{"compound": "Y2ZrMg6", "space_group": "P6/mmm", "method": "ML-DFT (r2SCAN)", "Debye temperature θD [K]": 356}
{"compound": "Sr5Ca3Te8", "space_group": "R-3m", "method": "ML-r2SCAN+rVV10", "Debye temperature θD [K]": 231}